# ML estimates for real and hypothetical materials

KCoZrS3 (P21/m); ML-r2SCAN+rVV10; estimated bandgap 0.39 eV
Lu2WO6 (P2/c), Ti-for-Lu substitution; ML-HSE06 (remark: further charges may be stable); donor level (+1/0) above E_v 3.63 eV
amorphous Mo39Ti5B56; ML-r2SCAN (remark: a learned potential made the glass; the modulus is about 15% above a fully relaxed glass's); Young's modulus 281 GPa
F-terminated diamond (110) covered by PtGa2; ML-r2SCAN; interface energy -3.75 J m-2
Cr3Mo15Se19 (P21/m), (10-1) facet; ML-r2SCAN; energy of sulfur adsorption with the regularized-restored SCAN (r²SCAN) functional -0.14 eV
amorphous Mg0.4Si0.37Ta0.23O1.226N0.326; ML-r2SCAN (remark: a learned potential made the glass); form. energy -2.51 eV per atom
amorphous Ca0.58Hf0.42O0.864N0.37; ML-r2SCAN+rVV10 (remark: a learned potential made the glass); Young's modulus 95 GPa
Ag2CdSiSe3S (Cm), Ag interstitial; an ML model of the study of a defect (r2SCAN+rVV10, against HSE06's band edges) (remark: further charges may be stable); defect formation energy (DFE) with E_F at the center of the band gap, under defect-favoring growth conditions 0.83 eV
Ti12Be2Zn2Sn3O34 (R3c); ML-r2SCAN and r2SCAN+rVV10; static ε_r 34.1
C6H14P4Au2 (P-1); ML-HSE06; estimated bandgap 3.28 eV
La2PtS (R-3m); ML-r2SCAN; estimated bandgap 0.00 eV
film of Ca0.5Ta0.5O1.5P0.17 on 4H-SiC; ML-r2SCAN with hybrid band edges (remark: a learned potential made the glass; this method failed a lab check); ΔE_c (Ca0.5Ta0.5O1.5P0.17 relative to 4H-SiC) 0.46 eV